1L-TiS3 in contact with TiTe2
functional: ML-r²SCAN+rVV10 with HSE06 band edges
remark: this method failed a lab check
n-type SBH: 0.41 eV

monolayer GaTe on RuO2(110)
functional: ML-r²SCAN+rVV10 with HSE06 band edges
remark: this method failed a lab check
n-type SBH: 1.40 eV

1L-TiS3 in contact with Os (0001)
functional: ML-r²SCAN+rVV10 with HSE06 band edges
remark: this method failed a lab check
n-type SBH: 0.05 eV

monolayer GaS on ZrTe2
functional: ML-r²SCAN+rVV10 with HSE06 band edges
remark: this method failed a lab check
n-type SBH: 1.41 eV

1L-GeSe in contact with TaC (100)
functional: ML-r²SCAN+rVV10 with HSE06 band edges
remark: this method failed a lab check
n-type SBH: 0.44 eV

monolayer InSe on Pd(100)
functional: ML-r²SCAN+rVV10 with HSE06 band edges
remark: this method failed a lab check
n-type SBH: 0.65 eV

1L-SnS in contact with TiS2
functional: ML-r²SCAN+rVV10 with HSE06 band edges
remark: this method failed a lab check
n-type SBH: 1.89 eV

1L-TiS3 in contact with NbS2
functional: ML-r²SCAN+rVV10 with HSE06 band edges
remark: this method failed a lab check
n-type SBH: 0.96 eV

1L-HfS2 in contact with ZrSiS
functional: ML-r²SCAN+rVV10 with HSE06 band edges
remark: this method failed a lab check
n-type SBH: 0.27 eV

1L-Bi2Te3 in contact with Pt3Sn (111)
functional: ML-r²SCAN+rVV10 with HSE06 band edges
remark: this method failed a lab check
n-type SBH: -0.49 eV

monolayer GeS on Mo(110)
functional: ML-r²SCAN+rVV10 with HSE06 band edges
remark: this method failed a lab check
n-type SBH: 1.04 eV

1L-WS2 in contact with Mo (111)
functional: ML-r²SCAN+rVV10 with HSE06 band edges
remark: this method failed a lab check
n-type SBH: 0.67 eV

1L-arsenene in contact with Cd (10-10)
functional: ML-r²SCAN+rVV10 with HSE06 band edges
remark: this method failed a lab check
n-type SBH: 0.61 eV

monolayer phosphorene on Pt3Sn(111)
functional: ML-r²SCAN+rVV10 with HSE06 band edges
remark: this method failed a lab check
n-type SBH: 0.44 eV

monolayer SnSe on graphite
functional: ML-r²SCAN+rVV10 with HSE06 band edges
remark: this method failed a lab check
n-type SBH: 1.34 eV

1L-WS2 in contact with TiN (110)
functional: ML-r²SCAN+rVV10 with HSE06 band edges
remark: this method failed a lab check
n-type SBH: 0.32 eV

1L-α-In2Se3 (tetrahedral In down) in contact with ZrN (100)
functional: ML-r²SCAN+rVV10 with HSE06 band edges
remark: this method failed a lab check
n-type SBH: -0.02 eV

1L-α-In2Se3 (octahedral In down) in contact with NiSi2 (110)
functional: ML-r²SCAN+rVV10 with HSE06 band edges
remark: this method failed a lab check
n-type SBH: -0.37 eV

1L-SnO in contact with TaSe2
functional: ML-r²SCAN+rVV10 with HSE06 band edges
remark: this method failed a lab check
n-type SBH: 3.06 eV

1L-WSe2 in contact with Re (0001)
functional: ML-r²SCAN+rVV10 with HSE06 band edges
remark: this method failed a lab check
n-type SBH: 0.68 eV

1L-antimonene in contact with Cr (100)
functional: ML-r²SCAN+rVV10 with HSE06 band edges
remark: this method failed a lab check
n-type SBH: 1.11 eV

1L-h-BN in contact with Bi (01-12)
functional: ML-r²SCAN+rVV10 with HSE06 band edges
remark: this method failed a lab check
n-type SBH: 2.90 eV

1L-ZrSe2 in contact with 1T-TaSe2
functional: ML-r²SCAN+rVV10 with HSE06 band edges
remark: this method failed a lab check
n-type SBH: 0.26 eV

1L-PtSe2 in contact with AuIn2 (111)
functional: ML-r²SCAN+rVV10 with HSE06 band edges
remark: this method failed a lab check
n-type SBH: 0.75 eV